Neural-network predictions for real and hypothetical materials

Bi3V on a SiO2 substrate by ML-DFT (r2SCAN) (remark: a learned potential made the glass; this method failed a lab check) → effective work function 4.09 eV
interface between Ir(111) and X1 oxyorthosilicate-structured La2SiO5(100) by ML-r2SCAN+rVV10 with HSE06 band edges → electron barrier 3.47 eV
GaCd2AgS4 (I-42m, tetragonal), evaluated at temperature T = 300 K by ML-DFT (r2SCAN) → isotopically pure lattice thermal conductivity 2.18 W/(m K)
ZnSe (F-43m, cubic), substitutional Cr impurity at the Zn site (CrZn) by ML-r2SCAN with HSE06 band edges (remark: further charges may be stable) → transition level above valence band (0/-1) 2.14 eV
CaGe2O5 (Cmcm, orthorhombic), (130) slab by ML-DFT (r2SCAN) → surface energy 0.81 J/m2
Ru2SrO6 (P-31m, trigonal) by ML-hybrid DFT (HSE06) → energy of formation -1.51 eV/atom
GaAu2Ho2 (R-3c, rhombohedral) by ML-DFT (r2SCAN) → phonon-limited resistivity at 300 K 64 μΩ cm
Bi2NdO4Cl (P4/mmm, tetragonal), (112) slab by ML-DFT (r2SCAN) → surface energy 0.62 J/m2
CuCrP2O8 (P21/m, monoclinic) by ML-r2SCAN+U and HSE06 → static permittivity 8.4
Pd2CuBi3 (P3m1) by ML-DFT (r2SCAN) → bulk modulus 89 GPa
RbAsF6 (R-3, rhombohedral) by ML-hybrid DFT (HSE06) → electronic permittivity 1.92
Rb2Bi2Se3O9F2 (Cm, monoclinic), substitutional H impurity at the O site (HO) by ML-hybrid DFT (HSE06) (remark: further charges may be stable) → transition level above valence band (0/-1) 2.84 eV